{"formula": "Mo (110)/VC (110) (rock salt structure) interface", "xc": "ML-r2SCAN+rVV10", "remark": "this method failed a lab check", "contact angle [degrees]": 48}
{"formula": "Ga2S2Se", "sg": "Imm2, no. 44", "case": "calculated at 300 K", "xc": "ML-r2SCAN+rVV10", "tunnelling percent of conductivity": 0.5}
{"formula": "BiAl3O6", "sg": "C2, no. 5", "xc": "ML-r2SCAN meta-GGA", "largest shear d [pC/N]": 28.9}
{"formula": "Y2ScSbO7", "sg": "Imma", "xc": "ML-r2SCAN meta-GGA", "hole polaron binding [meV]": 235}
{"formula": "CuZnScTe3", "sg": "C2/m, no. 12", "xc": "ML-r2SCAN meta-GGA", "vibrational free energy (298 K) [meV/atom]": -46}
{"formula": "Zr3Cr2NiAl3", "sg": "P-62m, no. 189", "xc": "ML-r2SCAN meta-GGA", "elastic constant (C11) [GPa]": 206}
{"formula": "Tl2TiBr6", "sg": "P-3m1", "case": "(0001) surface", "xc": "ML-r2SCAN meta-GGA", "tensile surface stress averaged over directions [N/m]": 0.04}
{"formula": "CsRbSBr6", "sg": "I4/m, no. 87", "xc": "ML-r2SCAN + spin-orbit coupling", "conduction spin splitting coefficient α [eV Å]": 0.0000}